Estimated by a model fitted to DFT

{"compound": "tetragonal ZrH2(101)/cubic CaO(100) junction", "method": "surrogate r²SCAN+rVV10", "remark": "this method failed a lab check: work of separation", "work of separation [J m-2]": 0.65}
{"compound": "cubic TlBr(110)/trigonal CaMg2Bi2(0001) junction", "method": "surrogate r²SCAN+rVV10", "work of separation [J m-2]": 0.59}
{"compound": "cubic ZrRu(100)/cubic K2PtCl6(100) junction", "method": "surrogate r²SCAN+rVV10", "remark": "this method failed a lab check: work of separation", "work of separation [J m-2]": 2.41}
{"compound": "Fm-3m PtSn2(111) on R-3m SrZrN2(10-14)", "method": "surrogate r²SCAN+rVV10", "remark": "this method failed a lab check: work of separation", "work of separation [J m-2]": 0.91}
{"compound": "cubic CoGa(110)/cubic CdS(110) junction", "method": "surrogate r²SCAN+rVV10", "remark": "this method failed a lab check: work of separation", "work of separation [J m-2]": 1.31}
{"compound": "cubic TaC(100)/hexagonal NbSe2(0001) junction", "method": "surrogate r²SCAN+rVV10", "work of separation [J m-2]": 1.37}
{"compound": "F-43m TiPtSn(110) on Pnma GdGaO3(100)", "method": "surrogate r²SCAN+rVV10", "work of separation [J m-2]": 1.8}
{"compound": "Fm-3m LaSb(100) on Fd-3m HfW2(111)", "method": "surrogate r²SCAN+rVV10", "work of separation [J m-2]": 2.53}